ML-r²SCAN gives tetragonal Bi2Ag5Ga3 (space group P-4m2) an Im(ε) at 633 nm of 23.5.
ML-r²SCAN predicts that tetragonal BaMg4Ge2 (space group P42/mnm) has an Im(ε) at 633 nm of 25.0.